Estimates, from a fitted model

# ML-estimated band gap energy [eV]; ML-estimated modulus of compression [GPa]; ML-estimated isotropic shear modulus [GPa]
Ama2 S₀.₉₅Se₀.₀₅O₃ is 5.87, 12, 8.0
In4SnSe7 is 1.76, 29, 14.7
Fm-3m Zn0.958Y0.042O is 3.60, 160, 55
LiIn2AgAs4 is 0.64, 52, 22.3
In₉Fe₃As₂O₂₃ is 2.76, 160, 53
W0.3Se0.7O3 is 3.74, 27, 17.5
SmZn₃P₂.₉₄As₀.₀₆ is 0.63, 74, 45.1
BaCu2Ge0.22Sn0.78Se4 is 1.60, 44, 21.0
half-Heusler TbSbPt is 0.25, 110, 52
Tl₆CoW₂O₁₀ is 2.23, 42, 16.4
Pmn2₁ Rb₁.₂K₁.₈WNO₃ is 3.83, 28, 12.4
KTa₂O₆ is 3.90, 140, 78
Nd₁₀S₁₄O is 2.68, 80, 36.0
IrNi₈O₁₄Y₂ is 1.15, 170, 67
Cu0.84Mn0.16O is 1.57, 120, 32.7
K₀.₀₀₉₃Na₂.₀₇YAg₀.₉₁₈₇Cl₆ is 4.73, 23, 9.1
OsPO is 1.66, 250, 156
Rb₂FeS₂ is 1.82, 24, 10.8
Li₃Sm₀.₃Gd₀.₇S₃ is 3.16, 51, 32.7
Ba₃Er₆FeSi₉S₃₁ is 2.28, 50, 23.4
Ti₂MnS₁.₉N₂Cl₀.₁ is 1.14, 120, 55
C₅H₄.₈F₀.₂N₃O is 2.89, 13, 7.3
Ga2VNiO6 is 1.85, 180, 75
Zr₁.₉₇Hf₀.₀₃Se₂.₃S₁.₇ is 1.36, 37, 24.5